These calculated values have been blurred a little, so none is exact

In0.5Ga0.5As, with In and Ga in alternate (001) planes (the real alloy is mostly random), complex of one Zn atom in place of a host Ga atom and a vacant Ga site at nearest-neighbour separation by approximate HSE06 (remark: Zn_Ga–v_Ga(-1) can rearrange into a lower defect; Zn_Ga–v_Ga can rearrange into a lower defect; v_Ga can rearrange into a lower defect) => neutral-state association energy 0.02 eV
m-ZrO2, Ga_Zr substitution paired with a Si atom occupying a Zr site by approximate HSE06 (remark: some electrons of Ga_Zr–Si_Zr(-3) may be the host's own; the host may rearrange around Ga_Zr–Si_Zr(-3); some electrons of Si_Zr(-2) may be the host's own) => complex binding energy for total charge -3 -0.02 eV
ZrSiO4 [I41/amd], nearest-neighbor pair of the O vacancy and Y replacing a Zr atom by approximate HSE06 => binding energy (attraction positive) for Y_Zr(-1) + v_O(0) → Y_Zr–v_O(-1) 0.44 eV
α-quartz SiO2, K interstitial beside a B_Si substitution by approximate HSE06 => binding energy (positive if they attract) (B_Si(0) + K_i(+1) → B_Si–K_i(+1)) 0.75 eV
β-Si3N4, complex of Hf at a Si site and substitutional Mg on the Si sublattice by approximate HSE06 (remark: the host may rearrange around Hf_Si–Mg_Si(+1)) => binding energy (positive if they attract) (Hf_Si(0) + Mg_Si(0) + h⁺ → Hf_Si–Mg_Si(+1)) 1.05 eV
sapphire (Al2O3), F_O-V_Al pair by approximate HSE06 (remark: v_Al can rearrange into a lower defect) => binding energy (positive if they attract) (F_O(+1) + v_Al(-1) → F_O–v_Al(0)) 1.21 eV
HfZrO4 [Pc], single W atom replacing Hf and the Al-on-Zr substitution side by side, an ordered alloy by approximate HSE06 (remark: some electrons of Al_Zr–W_Hf(-4) may be the host's own; some electrons of W_Hf(-3) may be the host's own) => energy released by the reaction Al_Zr(-1) + W_Hf(-3) → Al_Zr–W_Hf(-4) -0.23 eV
4H-silicon carbide, complex formed by a gallium substitutional on silicon and a vanadium substitutional on silicon by approximate hybrid DFT (HSE06) => E_bind (neutral defects, isolated defects minus complex) 1.64 eV
β-Ga2O3, Be_Ga substitution next to a Li atom at an interstitial site by approximate HSE06 => binding energy (positive if they attract) (Be_Ga(-1) + Li_i(+1) → Be_Ga–Li_i(0)) 1.11 eV
wurtzite ZnO, Ga at a site normally held by Zn directly beside the Sn-on-Zn substitution by approximate HSE06 => binding energy of the neutral pair 0.16 eV
zinc-blende GaAs [F-43m], complex of In on the Ga site and a Ga vacancy by approximate HSE06 (remark: In_Ga–v_Ga can rearrange into a lower defect; v_Ga can rearrange into a lower defect) => pair binding energy at total charge 0 0.27 eV
wurtzite AlN [P63mc], vacant N site beside a Ge_Al substitution by approximate HSE06 => binding energy, neutral complex from neutral partners 3.25 eV
molybdenite (MoS2) [P63/mmc], one Se atom in place of a host S atom as a nearest neighbour of substitutional Re on the Mo site by approximate HSE06 (remark: the donor level of Re_Mo is probably too deep) => reaction energy gain for Re_Mo(0) + Se_S(0) + e⁻ → Re_Mo–Se_S(-1) 0.03 eV
baddeleyite-type HfO2, nearest-neighbor pair of nitrogen replacing an oxygen atom and calcium in place of one hafnium atom by approximate HSE06 (remark: the host may rearrange around Ca_Hf–N_O(+4); Ca_Hf–N_O(+4) may not be converged; the host may rearrange around Ca_Hf(0)) => binding energy (positive if they attract) (Ca_Hf(0) + N_O(+4) → Ca_Hf–N_O(+4)) 2.21 eV
bixbyite Y2O3, Ca on Y's site next to interstitial H by approximate HSE06 => binding energy associated with Ca_Y(-1) + H_i(-1) → Ca_Y–H_i(-2) -0.08 eV
rutile SnO2 [P42/mnm], Ga_Sn-Zn_Sn complex by approximate HSE06 (remark: the host may rearrange around Ga_Sn–Zn_Sn(-1)) => binding energy (Fermi level at mid-gap) 0.45 eV